# Properties predicted by machine learning for known or invented materials (not first-principles results)

- CaSn₀.₂₅Ti₀.₇₅O₃/LaAl₀.₂₅Lu₀.₇₅O₃ heterostructure on NaTa₀.₂₅Sb₀.₇₅O₃(001): an ML model of a dielectric-dependent hybrid with spin–orbit coupling (remark: this method failed a lab check) valence-band offset (CaSn₀.₂₅Ti₀.₇₅O₃ minus LaAl₀.₂₅Lu₀.₇₅O₃) -0.87 eV
- Hg₂CdMgSe₄ in P1, No. 1, lithium atom occupying a cadmium lattice site, in the growth that favours it most: ML-r²SCAN+rVV10 with HSE06 band edges (remark: further charges may be stable) defect formation energy E^f for a mid-gap Fermi level 0.38 eV
- CuGeCr₄S₈ in F4̄3m, No. 216: ML-r2SCAN meta-GGA shear modulus of elasticity 36.4 GPa
- AgBa₄F₁₀ in R3̄m, No. 166: ML-HSE06 hybrid DFT predicted band gap 1.71 eV
- Ce₂Tl₃LiS₆ in C2/m, No. 12, neutral thallium vacancy defect, Tl-rich: ML-r2SCAN meta-GGA ΔEf 1.58 eV
- Ru₄Co₅U₃C in C2/c, No. 15, cobalt vacancy diffusion, path: the easiest: ML-r²SCAN on a learned potential's paths diffusion energy barrier 1.52 eV
- (010)-oriented GaLaBr₆ surface in P1̄, No. 2: ML-r2SCAN meta-GGA ionization potential 7.62 eV
- (111)-oriented CCo₃ surface in Pm3̄m, No. 221: ML-RPBE E_ads of OH (RPBE) -0.23 eV
- LaRh on a-Al₂O₃: ML-r2SCAN meta-GGA (remark: a learned potential made the glass; this method failed a lab check) WF_eff 3.40 eV
- (112)-oriented SnIn₂Te surface in I4̄2d, No. 122: an ML model of the study of adsorption in HSE06 (starting from r²SCAN's structures) Ead of H using HSE06 0.31 eV
- Rh₃Ca₄ in C2/c, No. 15: ML-r2SCAN meta-GGA formation enthalpy -0.30 eV atom⁻¹
- SnCaO₃ in R3̄, No. 148, lithium atom occupying a calcium lattice site, in the growth that favours it most: ML-r²SCAN with HSE06 band edges (remark: further charges may be stable) defect formation energy E^f for a mid-gap Fermi level 0.81 eV